Estimated by a model fitted to DFT

ML-estimated r2SCAN meta-GGA run on garnet Y₃Al₅O₁₂, interstitial Ni diffusion, singly positive finished: migration barrier = 0.45 eV
ML-predicted HSE06 hybrid DFT run on bixbyite In2O3 (Ia-3), As on O's site next to Sn on In's site finished: binding energy (positive if they attract) (between neutral defects) = 1.35 eV